# ML estimates (not calculations)

| formula | space group | functional | G [GPa] |
|---|---|---|---|
| Mn6SeO12 | R-3 | ML-r2SCAN | 67 |